This document contains no calculations or measurements, only machine-learned estimates of what each named method would give. Some random noise has been added.

The ML-predicted r²SCAN+rVV10 data give the relaxed separation work (lower of the values for leaving the impurity on the film or on the substrate) for an overlayer of Au (111) on B-terminated W2B (001) with 9.7 atoms/nm² of Al at the buried interface (remark: this method has passed no lab check, and failed one on pairs that react) as 3.2 J m⁻².
The impurity-modified work of separation that ML-predicted DFT (r2SCAN) assigns to the interface between NiAl (110) and WB (110) containing 1.3e15 atoms/cm² of C (remark: not checked against measurements) is 1.9 J m⁻².
Method: ML-predicted DFT (r2SCAN); property: interfacial work of separation; structure: Bi (0001) bonded to CoSi2 (110) with 11.7 atoms/nm² of H in between (remark: not checked against measurements); value: 0.04 J m⁻².
Q: What is the ML-predicted DFT (r2SCAN) impurity-modified work of separation for an interface holding 4.9e14 atoms/cm² of F between Al3Sc (111) and Ti-terminated TiB2 (0001) (remark: not checked against measurements)? A: 1.31 J m⁻².
